{"compound": "Ti3Si on top of a-Al2O3, with 7 O/nm² at the interface", "method": "ML-r2SCAN meta-GGA", "remark": "a learned potential made the glass", "rigid work of separation [J/m^2]": 2.47}
{"compound": "Ca2AuIn5", "space_group": "I4/mmm", "method": "ML-r2SCAN meta-GGA", "free-carrier plasma frequency [eV]": 6.25}
{"compound": "SnS2", "space_group": "P63mc", "system": "interstitial H, in the growth that favours it most", "method": "ML-r2SCAN+rVV10 with HSE06 band edges", "remark": "further charges may be stable", "energy of defect formation with the Fermi level at the gap centre [eV]": 0.49}
{"compound": "PtAl7(331)", "space_group": "Fm-3m", "method": "ML-r2SCAN meta-GGA", "E_surf [J/m^2]": 1.06}